Compound & Space group & Theory & Mean phonon frequency [cm-1] \\
\hline
Li2LaCeSe4 & P2/m & ML-r²SCAN & 133 \\
orthorhombic ThH₄CsN₃ & Pban, No. 50 & ML-r2SCAN+rVV10 & 881 \\
tetragonal lanthanum lead sulfide (La₂PbS₄) & I4̄2d, No. 122 & ML-r²SCAN & 153 \\
monoclinic Na₂Sb₄O₇ & C2/c, No. 15 & ML-r²SCAN & 296 \\
triclinic silver chromium tin oxide (AgCrSn₂O₆) & P1̄, No. 2 & ML-r2SCAN+U & 352 \\
orthorhombic yttrium zirconium nitride (Y₃ZrN₄) & Cmmm, No. 65 & ML-r²SCAN & 311 \\
monoclinic Nd₃Ge₂O₈Cl & C2/c, No. 15 & ML-r²SCAN & 336 \\
tetragonal Sr₂Ca₂MgZnAg₃Sn₂ & P4/nmm, No. 129 & ML-r²SCAN & 108 \\
rhombohedral Bi₂Se₂S & R3̄m, No. 166 & ML-r2SCAN+rVV10 & 115 \\
monoclinic VCoSbRuO₈ & C2/m, No. 12 & ML-r2SCAN+U & 394 \\
Cs2KVCl6 & Fm-3m & ML-r2SCAN+U+rVV10 & 135 \\
rhombohedral cesium zirconium thallium fluoride (Cs₂ZrTlF₇) & R3m, No. 160 & ML-r²SCAN & 182 \\
EuMoS4 & I41/a & ML-r²SCAN & 205 \\
monoclinic Nd₃Si₂O₈Cl & C2/c, No. 15 & ML-r²SCAN & 397 \\
TmSc2O4Br & P4/mmm & ML-r²SCAN & 320 \\
orthorhombic Ra₆Zn₃Cd₃B₂O₁₅ & Immm, No. 71 & ML-r²SCAN & 303 \\
rhombohedral yttrium magnesium hafnium oxide (Y₂MgHf₆O₁₆) & R3̄, No. 148 & ML-r²SCAN & 353 \\
CdCoPdO4 & Imma & ML-r2SCAN+U & 337 \\
BaCa2Zr2O7 & Imm2 & ML-r²SCAN & 301 \\
triclinic iron nickel ruthenium oxide (Fe₂NiRuO₆) & P1, No. 1 & ML-r2SCAN+U & 362 \\
Na4Ga3Si3S12Cl & P-43n & ML-r²SCAN & 240 \\
tetragonal Zr-Mn-Pd compound Zr₂MnPd & P4/mmm, No. 123 & ML-r²SCAN & 136 \\
orthorhombic lanthanum rhodium oxide (LaRhO₃) & Pnma, No. 62 & ML-r²SCAN & 314 \\
LiIn2AsS2 & I-4m2 & ML-r²SCAN & 199 \\